These calculated values have been blurred a little, so none is exact

With approximate HSE06, we obtain for a pair made of interstitial H and an O interstitial (H_i–O_i) in HfZrO4 (HZO) (space group Pc, No. 7) (alloy in an ordered configuration) a transition level above valence band (-1/-3) of 3.76 eV.
With approximate HSE06, we obtain for Al on Hf's site next to Y on Hf's site in monoclinic HfO2 (space group P21/c) (remark: the host may rearrange around Al_Hf–Y_Hf(0)) a transition level above valence band (0/-2) of 0.74 eV.
With approximate HSE06, we obtain for a pair made of Ca on the Al site and Hf on the Al site (CaAl–HfAl) in wurtzite aluminum nitride a transition level above valence band (+1/0) of 0.74 eV.
With approximate HSE06, we obtain for a pair made of C on the N site and a Si antisite on the N site (CN–SiN) in β-silicon nitride a transition level above valence band (0/-2) of 4.06 eV.